A fitted model's guesses for materials that may not exist (not calculations).

With ML-r2SCAN, we obtain for Ni4Pd2Sc16Zn (#164) an interband contribution to ε_2 at 3 eV of 12.0.
With ML-r2SCAN, we obtain for Cu2ZnSiSe2S2 (Fmm2) a vibrational Helmholtz energy A_vib at 298 K of -12 meV atom⁻¹.
With ML-r2SCAN, we obtain for H4MgSr (#36) a phonon band center of 668 cm⁻¹.
Calculations on a-ZnO-SiO2-SnO2-TiO2 (25 mol% SiO2, 25 mol% SnO2 and 22 mol% TiO2, balance ZnO) with ML-r2SCAN+rVV10 (remark: a learned potential made the glass) yield a mean cationic coordination number ⟨CN⟩ of 4.84.
With ML-r2SCAN+rVV10, we obtain for the N-ended tungsten carbide-type TaN(10−12)–Li(110) interface an interface distance d_int of 0.92 Å.
With ML-r2SCAN, we obtain for Ag2AuSr8 (#12) a C66 of 9.5 GPa.
With ML-r2SCAN, we obtain for Cu4MoPd5 (#123) a v_F,rms of 5.14 ×10⁵ m/s.
Calculations on Bi2Rb2S6Sn (#147) with ML-r2SCAN+rVV10 and r2SCAN yield a wavenumber of the highest-lying longitudinal polar phonon of 314 cm⁻¹.
With ML-r2SCAN, we obtain for Rh3Sb2Sr (#12) an average volume per atom of 20.3 Å³/atom.
Calculations on BiF2O2Sb (#5) with ML-r2SCAN+rVV10 shifted to the HSE06 gap yield an Abbe number of 24.6.
Calculations on K2PrZnTeI6 (P3m1) with ML-r2SCAN+rVV10 shifted to the HSE06 gap yield a photon energy at which the direct absorption coefficient reaches 10 μm⁻¹ of 2.40 eV.
With ML-r2SCAN+rVV10, we obtain for AuS5SbTa (#129) a transverse speed of sound of 1.80 km/s.